Estimates from a network trained on simulations for known or invented materials (not simulated directly):

[ML-r²SCAN] MgNiO2 (P3_121, No. 152): bulk modulus = 167 GPa
[ML-r²SCAN] AuMg11Sr (C2/m, No. 12): bulk modulus = 40.3 GPa
[ML-r²SCAN] GeLiN4NaU (I-4, No. 82): bulk modulus = 102 GPa
[ML-r²SCAN] GaS4Sb2Sr (I-42m, No. 121): bulk modulus = 44.0 GPa
[ML-r²SCAN] PtRh3Sb4SrZr3 (I4mm, No. 107): bulk modulus = 111 GPa
[ML-r²SCAN] Cd7F48PdTc7W (R-3, No. 148): bulk modulus = 24.8 GPa
[ML-GGA-PBEsol] GdDyC4 (Cmmm): bulk modulus = 119 GPa
[ML-r²SCAN] Mg2PtSi2 (Imma, No. 74): bulk modulus = 103 GPa
[ML-r²SCAN] Ag8Ca3Zn3 (P-1, No. 2): bulk modulus = 66 GPa
[ML-r²SCAN] SrMoO4 (strontium molybdate) (I4_1/a, No. 88): bulk modulus = 77 GPa
[ML-r²SCAN] Cs3In2Sb3 (Cmcm, No. 63): bulk modulus = 16.1 GPa
[ML-r2SCAN+U] MgO6WZr (C2/m, No. 12): bulk modulus = 131 GPa
[ML-r2SCAN+U] CrFe3Li4O8 (P-4m2, No. 115): bulk modulus = 142 GPa
[ML-r²SCAN] CuRhSnTi (F-43m, No. 216): bulk modulus = 169 GPa
[ML-r²SCAN] BaLaAu3 (Cm): bulk modulus = 53 GPa
[ML-r2SCAN+rVV10] F7In2Tl (Imm2, No. 44): bulk modulus = 66 GPa
[ML-r2SCAN+U] AgCo3NiO8 (C2/m, No. 12): bulk modulus = 95 GPa
[ML-r2SCAN+U] Ca2CrO4 (Ama2, No. 40): bulk modulus = 103 GPa
[ML-r²SCAN] Co5Ga2Mn (R-3m, No. 166): bulk modulus = 189 GPa
[ML-r²SCAN] Cu9ErNi2 (P6_3/mmc, No. 194): bulk modulus = 150 GPa
[ML-r2SCAN+rVV10] Cs2P4S7 (C2/c, No. 15): bulk modulus = 14.3 GPa
[ML-r²SCAN] La8Ga12Ni16Mo3Ir (P-4m2): bulk modulus = 112 GPa
[ML-r2SCAN+rVV10] Mo2Nb4O23Ru3 (P1, No. 1): bulk modulus = 95 GPa
[ML-r2SCAN+rVV10] C8H16HfN4Na2O4S2 (P2_1/c, No. 14): bulk modulus = 18.1 GPa